# Neural-network predictions for real and hypothetical materials (not simulated directly)

DyZnAsO (space group R-3m) (for T = 300 K) was studied in ML-r²SCAN, where its frequency ω at which the normalized cumulative κL reaches 90% equals 119 1/cm.
Within ML-r²SCAN, KCdZn2(GaO3)2F (space group P-31c) (for T = 300 K) is found to have a frequency ω at which the normalized cumulative κL reaches 90% of 193 1/cm.
K2InSbS4 (space group I-4) (at 300 K) was studied in ML-r²SCAN, where its frequency ω at which the normalized cumulative κL reaches 90% equals 101 1/cm.
Within ML-r²SCAN, MoFeSe2 (space group I212121) (for T = 300 K) is found to have a frequency ω at which the normalized cumulative κL reaches 90% of 94 1/cm.
ZnMnNi(AsO4)2F2 (space group P-1) (for T = 300 K) was studied in ML-r2SCAN+U, where its frequency ω at which the normalized cumulative κL reaches 90% equals 187 1/cm.
Within ML-r²SCAN, Mg8TeAs6O24 (space group P-42c) (for T = 300 K) is found to have a frequency ω at which the normalized cumulative κL reaches 90% of 173 1/cm.
Fe2Ag2Ge2Te7S (space group P21) (for T = 300 K) was studied in ML-r2SCAN+rVV10, where its frequency ω at which the normalized cumulative κL reaches 90% equals 58 1/cm.
CaCuScTe2S (space group Cmcm) (for T = 300 K) was studied in ML-r²SCAN, where its frequency ω at which the normalized cumulative κL reaches 90% equals 127 1/cm.
LuBe5Zn3GaO11 (space group P2/m) (for T = 300 K) was studied in ML-r²SCAN, where its frequency ω at which the normalized cumulative κL reaches 90% equals 255 1/cm.
Within ML-r2SCAN+U, CdSr2PO5 (space group I4/mcm) (for T = 300 K) is found to have a frequency ω at which the normalized cumulative κL reaches 90% of 213 1/cm.
SrHo2AlGaS3O4 (space group I222) (at 300 K) was studied in ML-r²SCAN, where its frequency ω at which the normalized cumulative κL reaches 90% equals 215 1/cm.
Within ML-r²SCAN, SbNbGe2O7 (space group C2) (for T = 300 K) is found to have a frequency ω at which the normalized cumulative κL reaches 90% of 272 1/cm.
Within ML-r2SCAN+rVV10, Lu2MnSe4 (space group Fd-3m) (for T = 300 K) is found to have a frequency ω at which the normalized cumulative κL reaches 90% of 75 1/cm.
Within ML-r²SCAN, Mg4Be3Ge3O12S (space group P-43n) (for T = 300 K) is found to have a frequency ω at which the normalized cumulative κL reaches 90% of 134 1/cm.
Within ML-r²SCAN, CaPtTeO6 (space group P-31c) (for T = 300 K) is found to have a frequency ω at which the normalized cumulative κL reaches 90% of 170 1/cm.
Ca7Zn7GeO16 (space group P2/c) (for T = 300 K) was studied in ML-r²SCAN, where its frequency ω at which the normalized cumulative κL reaches 90% equals 217 1/cm.
Within ML-r²SCAN, CdCrO4 (space group Cmcm) (at 300 K) is found to have a frequency ω at which the normalized cumulative κL reaches 90% of 136 1/cm.
Within ML-r²SCAN, La3AgSnSe7 (space group P63) (for T = 300 K) is found to have a frequency ω at which the normalized cumulative κL reaches 90% of 71 1/cm.
Within ML-r²SCAN, HfFeRhAl (space group F-43m) (for T = 300 K) is found to have a frequency ω at which the normalized cumulative κL reaches 90% of 165 1/cm.
RbNd(SO4)2 (space group P-1) (for T = 300 K) was studied in ML-r²SCAN, where its frequency ω at which the normalized cumulative κL reaches 90% equals 164 1/cm.
Within ML-r²SCAN, Sr2Mg(BO3)2 (space group R-3m) (for T = 300 K) is found to have a frequency ω at which the normalized cumulative κL reaches 90% of 301 1/cm.
Within ML-r²SCAN, MgZnS2 (space group Pmc21) (for T = 300 K) is found to have a frequency ω at which the normalized cumulative κL reaches 90% of 131 1/cm.
Within ML-r²SCAN, Mg3Cr2F12 (space group P21/c) (for T = 300 K) is found to have a frequency ω at which the normalized cumulative κL reaches 90% of 223 1/cm.
Bi7V8ReO32 (space group P1) (at 300 K) was studied in ML-r²SCAN, where its frequency ω at which the normalized cumulative κL reaches 90% equals 257 1/cm.
Within ML-r²SCAN, Ba2SrCuGa2F14 (space group C2/c) (for T = 300 K) is found to have a frequency ω at which the normalized cumulative κL reaches 90% of 166 1/cm.
Within ML-r2SCAN+rVV10, Sr7Ge5Te13 (space group P212121) (for T = 300 K) is found to have a frequency ω at which the normalized cumulative κL reaches 90% of 71 1/cm.
K2CrInH3Br3 (space group Fdd2) (at 300 K) was studied in ML-r2SCAN+U+rVV10, where its frequency ω at which the normalized cumulative κL reaches 90% equals 124 1/cm.
Ra3SrTm6Al4O19 (space group P21/m) (for T = 300 K) was studied in ML-r²SCAN, where its frequency ω at which the normalized cumulative κL reaches 90% equals 172 1/cm.
PdSi4As4 (space group P1) (at 300 K) was studied in ML-r²SCAN, where its frequency ω at which the normalized cumulative κL reaches 90% equals 108 1/cm.
Zn5Cd5S6O4 (space group C2) (for T = 300 K) was studied in ML-r²SCAN, where its frequency ω at which the normalized cumulative κL reaches 90% equals 85 1/cm.
BaCaO2 (space group P3121) (at 300 K) was studied in ML-r²SCAN, where its frequency ω at which the normalized cumulative κL reaches 90% equals 163 1/cm.
BeAsF5 (space group Pmna) (for T = 300 K) was studied in ML-r²SCAN, where its frequency ω at which the normalized cumulative κL reaches 90% equals 406 1/cm.